# Neural-network predictions for real and hypothetical materials

ML-DD-RSH-CAM with spin-orbit coupling predicts that ZrTaO₄ (I4₁md) has a predicted E_gap of 1.62 eV.

ML-HSE06 gives La₆C₂O₃N (P6₃) a predicted E_gap of 0.00 eV.

ML-HSE06 gives AgAlO₂ (P31m) a predicted E_gap of 2.56 eV.

ML-HSE06 gives La6MgTi2N9 (Pmm2) a predicted E_gap of 0.00 eV.

ML-DD-r2SCANH with spin-orbit coupling gives Cu₂SnS₄ (P1̄) a predicted E_gap of 0.85 eV.

ML-DD-r2SCANH with spin-orbit coupling gives PNbO2N2 (P21) a predicted E_gap of 3.22 eV.

ML-HSE06 gives Si₂Sb₂As₃S₁₀ (P1̄) a predicted E_gap of 2.32 eV.

ML-GW (G₀W₀@r2SCAN) predicts that KNa3Au2P2 (P-1) has a predicted E_gap of 1.18 eV.

ML-HSE06 gives CsNa₂LaTl₃Cl₁₁ (Cmcm) a predicted E_gap of 2.07 eV.

ML-HSE06 predicts that Rb2Sr4HfSe2O9 (P1) has a predicted E_gap of 3.48 eV.

ML-HSE06 gives Na₂BaHf₂N₄ (R3̄m) a predicted E_gap of 1.41 eV.

ML-HSE06 predicts that Hf₃O₄H₄ (C2/m) has a predicted E_gap of 1.90 eV.

ML-GW (G₀W₀@HSE06) gives Ag₂BeGeTeSe₃ (Cm) a predicted E_gap of 1.03 eV.

ML-DD-RSH-CAM with r2SCAN's spin-orbit coupling predicts that Tl₃Bi₂Br₉ (Pnma) has a predicted E_gap of 3.48 eV.

ML-HSE06 gives Cs₃K₂Cr₂Cd₃GaO₁₃ (P1̄) a predicted E_gap of 3.73 eV.

ML-HSE06 predicts that Rb₂HgSiTe₄ (I4̄2m) has a predicted E_gap of 1.52 eV.

ML-HSE06 predicts that Li3BiO4 (Pnma) has a predicted E_gap of 2.95 eV.

ML-HSE06 gives CaHf7Ti8CoCu2O34 (I-42m) a predicted E_gap of 2.76 eV.

ML-HSE06 predicts that Zn₂GeS₄ (I4̄2m) has a predicted E_gap of 3.54 eV.

ML-HSE06 gives Sr₉Ti₉O₂₆ (Pmma) a predicted E_gap of 0.00 eV.

ML-HSE06 predicts that BiZn₃₂Ta₁₅O₇₂ (P3) has a predicted E_gap of 3.64 eV.

ML-HSE06 predicts that double perovskite LiLa₂TaO₆ has a predicted E_gap of 5.71 eV.

ML-HSE06 predicts that CsSc2O2N (P-3m1) has a predicted E_gap of 2.42 eV.

ML-DD-RSH-CAM with spin-orbit coupling gives Be2B2O5 (C2/c) a predicted E_gap of 11.17 eV.

ML-HSE06 gives Li4TiS4 (I-42m) a predicted E_gap of 3.56 eV.

ML-HSE06 predicts that HfFeRuPt (Pmmm) has a predicted E_gap of 0.00 eV.

ML-G0W0 with spin-orbit coupling predicts that Ba5PbS6 (C2/m) has a predicted E_gap of 3.49 eV.

ML-HSE06 gives LaAsOSe₂ (P4/nmm) a predicted E_gap of 0.36 eV.

ML-HSE06 predicts that Rb5SnP3 (P21/c) has a predicted E_gap of 1.51 eV.

ML-HSE06+D3 gives Mg₂TeS (P4̄m2) a predicted E_gap of 2.86 eV.

ML-GW (G₀W₀@HSE06) gives HfAl₄SiC₄ (P1) a predicted E_gap of 0.49 eV.

an ML model of an optimally tuned hybrid gives La₇₂O₇₁N₂₄S (Cm) a predicted E_gap of 3.34 eV.